# ML estimates for materials that may not exist

| Crystal | Theory | Remark | E_c − E_F at the interface [eV] |
|---|---|---|---|
| I4/mcm Pt3Ge(101) on R-3c LaAlO3(01-12) | ML-r2SCAN+rVV10 with HSE06 band edges | this method failed a lab check | 2.97 |
| PtCoO2(0001) (R-3m) on PbS(100) (Fm-3m) | ML-r2SCAN+rVV10 with HSE06 band edges | this method failed a lab check | -0.01 |
| IrO2(110) (P42/mnm) on La2Hf2O7(110) (Fd-3m) | ML-r2SCAN+rVV10 with HSE06 band edges | this method failed a lab check | 3.78 |
| P21/c MoO2(010) on Pnma CaH2(100) | ML-r2SCAN+rVV10 with HSE06 band edges | this method failed a lab check | 2.45 |
| Ti3B4(001) (Immm) on Ga2O3(10-11) (R-3c) | ML-r2SCAN+rVV10 with HSE06 band edges | this method failed a lab check | 0.21 |
| Nb(100) (Im-3m) on SrAgP(10-10) (P63/mmc) | ML-r2SCAN+rVV10 with HSE06 band edges | this method failed a lab check | 0.79 |
| Pd(100) (Fm-3m) on ScAl3C3(0001) (P63/mmc) | ML-r2SCAN+rVV10 with HSE06 band edges | this method failed a lab check | 0.83 |
| Pnma Cr3C2(001) on P-3m1 BaMg2P2(10-11) | ML-r2SCAN+rVV10 with HSE06 band edges | this method failed a lab check | 0.05 |